Estimates for ideal, clean interfaces

Task: estimate the estimated r²SCAN+rVV10 result for a Pt₂Ge₃ (001)/Sr₄As₂O (001) stack (remark: this method failed a lab check: work of separation).
Answer: work of separation 1.3 J/m²

Q: What does estimated r²SCAN+rVV10 give for a Ca₂AsI (101̄4)/NaCl (100) stack?
A: The work of separation is 0.3 J/m².

Task: estimate the estimated r²SCAN+rVV10 result for a LiO (101̄0)/CaSc₂O₄ (100) stack.
Answer: work of separation 1 J/m²

Q: What does estimated r²SCAN+rVV10 give for a SmRh (111)/RuAl (100) stack?
A: The work of separation is 4.5 J/m².

Task: estimate the estimated r²SCAN+rVV10 result for a HfSi₂ (010)/Ir (100) stack.
Answer: work of separation 5.4 J/m²

Task: estimate the estimated r²SCAN+rVV10 result for a Ti₂GaC (0001)/Ru (101̄1) stack.
Answer: work of separation 6 J/m²

Q: What does estimated r²SCAN+rVV10 give for I4/mcm Mo5Si3(110) on C2/c LuNbO4(010) (remark: this method failed a lab check: work of separation)?
A: The work of separation is 1.3 J/m².

Q: What does estimated r²SCAN+rVV10 give for a Bi₂OS₂ (001)/BaTe₃ (001) stack?
A: The work of separation is 0.2 J/m².

Task: estimate the estimated r²SCAN+rVV10 result for a Cs (110)/ScPd₃ (100) stack.
Answer: work of separation 1.2 J/m²

Task: estimate the estimated r²SCAN+rVV10 result for Pm-3m LuMg(100) on R-3m Bi4Se3(0001).
Answer: work of separation 3.7 J/m²

Q: What does estimated r²SCAN+rVV10 give for a PtGe₂ (010)/TaRu (101) stack?
A: The work of separation is 3.2 J/m².

Task: estimate the estimated r²SCAN+rVV10 result for a BaBr₂ (101)/MgGeN₂ (100) stack.
Answer: work of separation 0.9 J/m²

Q: What does estimated r²SCAN+rVV10 give for a Pd₄Se (001)/Nb₅N₆ (101̄0) stack?
A: The work of separation is 3.7 J/m².

Task: estimate the estimated r²SCAN+rVV10 result for a MnGa (001)/Ta (111) stack.
Answer: work of separation 4.4 J/m²

Q: What does estimated r²SCAN+rVV10 give for Zn(0001) on Mo-ended Mo3Si(001) (A15 structure) (remark: this method has passed no lab check, and failed one on pairs that react)?
A: The work of separation is 3 J/m².

Task: estimate the estimated r²SCAN+rVV10 result for Fm-3m YH2(111) on Fm-3m K2Se(110) (remark: this method failed a lab check: work of separation).
Answer: work of separation 0.5 J/m²

Task: estimate the estimated r²SCAN+rVV10 result for Pnma SrHfO3(010) on Pnma CsPbBr3(010).
Answer: work of separation 1 J/m²

Task: estimate the estimated r²SCAN+rVV10 result for Pm-3m HfIr3(100) on P63/mmc WS2(0001) (remark: this method failed a lab check: work of separation).
Answer: work of separation 1.7 J/m²

Q: What does estimated r²SCAN+rVV10 give for a CaMg₂As₂ (0001)/CuPN₂ (100) stack?
A: The work of separation is 2.7 J/m².

Q: What does estimated r²SCAN+rVV10 give for a PrHg (111)/Li₃Sb (111) stack (remark: this method failed a lab check: work of separation)?
A: The work of separation is 1.2 J/m².

Task: estimate the estimated r²SCAN+rVV10 result for a NbC (100)/PrOBr (001) stack (remark: this method failed a lab check: work of separation).
Answer: work of separation 0.4 J/m²

Task: estimate the estimated r²SCAN+rVV10 result for a Na (110)/ZrRh₃ (110) stack.
Answer: work of separation 1.6 J/m²

Task: estimate the estimated r²SCAN+rVV10 result for a ScVO₄ (100)/TbAsO₄ (100) stack.
Answer: work of separation 1.7 J/m²

Task: estimate the estimated r²SCAN+rVV10 result for a RuO₂ (100)/ZrRu (110) stack.
Answer: work of separation 5.1 J/m²

Q: What does estimated r²SCAN+rVV10 give for a LiPd (101̄0)/Cu₃Sn (001) stack?
A: The work of separation is 2.9 J/m².

Task: estimate the estimated r²SCAN+rVV10 result for a PtGe (101)/NbP (103) stack.
Answer: work of separation 2.2 J/m²

Q: What does estimated r²SCAN+rVV10 give for a ZrSi₂ (001)/SrTa₂O₆ (100) stack (remark: this method failed a lab check: work of separation)?
A: The work of separation is 1.2 J/m².

Q: What does estimated r²SCAN+rVV10 give for a β-W (100)/Pd₃P₂S₈ (0001) stack (remark: this method failed a lab check: work of separation)?
A: The work of separation is 1.8 J/m².

Q: What does estimated r²SCAN+rVV10 give for Pm-3m Cu3Au(111) on P21 Te2O5(100) (remark: this method failed a lab check: work of separation)?
A: The work of separation is 1.7 J/m².

Q: What does estimated r²SCAN+rVV10 give for a film of Co (0001) on MnP-type NiSi (111) (remark: this method has passed no lab check, and failed one on pairs that react)?
A: The work of separation is 3.9 J/m².

Task: estimate the estimated r²SCAN+rVV10 result for a NbIr (101)/TaTe₂ (201̄) stack.
Answer: work of separation 1.5 J/m²

Q: What does estimated r²SCAN+rVV10 give for a Nb₃Ge (111)/ThN (111) stack?
A: The work of separation is 3 J/m².